Estimated by a model fitted to DFT

According to ML-estimated r2SCAN+rVV10, orthorhombic Cd₂GeAs₄(001) with a L12 TmIn₃(100) overlayer (remark: this method failed a lab check: work of separation) has a work of separation of 1.3 J/m².